Values estimated by a neural network for materials that may not exist (not first-principles results)

ML-DFT (r2SCAN) run on Ca2Pd7GaP3 (I-4m2, No. 119) finished: atomic volume = 16.8 Å³ per atom
ML-r2SCAN+U run on LaV4O9 (P4/n, No. 85), for T = 300 K finished: lattice thermal conductivity κl in the c direction = 6.1 W/m-K